A neutral vacancy on the oxygen sublattice (V(O)) in ZrSiO4 in I41/a (oxygen chemical potential at its upper limit) was studied in ML-r2SCAN, where its energy of formation equals 6.26 eV.